amorphous Ge0.4Te0.36Si0.18S0.06
functional: an ML model of a learned potential
ρ: 4.59 g/cm³

Ba5Y6Re3Ir6Rh4 (Cmmm)
functional: ML-r²SCAN
estimated bandgap: 0.00 eV

SrCo2P2N (R3m)
functional: ML-r²SCAN
Drude plasma frequency: 3.02 eV

Zr3Ba (I-4), (110) surface
functional: ML-r²SCAN
surface energy: 0.66 J m⁻²

AuBa on amorphous HfO2
functional: ML-r²SCAN
remark: a learned potential made the glass
work of separation with slabs frozen at the interface geometry: 1.93 J m⁻²

Ca2Mn2CrW2O13 (C2/m), (010) facet, from the bulk band edges
functional: ML-HSE
ionization potential: 6.26 eV

a-SiO2/a-HfO2 interface with Mo–Ce oxide interlayer (cation ratio 75:25)
functional: ML-r²SCAN
remark: a learned potential made the glass; this method failed a lab check; the HfO2 is largely crystalline
change in threshold voltage: -0.395 V

CrB(010) (Cmcm)/Sr3P4(010) (Fdd2) interface
functional: ML-r²SCAN+rVV10 with HSE06 band edges
remark: this method failed a lab check
Schottky barrier height for electrons: 0.58 eV

TlP2I3 (C2/m), (101) facet
functional: ML-r²SCAN+rVV10
surface energy: 0.17 J m⁻²

Cd(10-10)/1L GeSe
functional: ML-r²SCAN+rVV10 with HSE06 band edges
remark: this method failed a lab check
Schottky barrier height for electrons: 0.76 eV

BaMgZnP2 (P3m1)
functional: ML-r²SCAN
formation energy: -0.96 eV atom⁻¹

MoO3 (P21/m), Cu_{i} center
functional: ML-r²SCAN+rVV10 with HSE06 band edges
remark: further charges may be stable
(1+/0) thermodynamic transition level above the valence band edge: 2.85 eV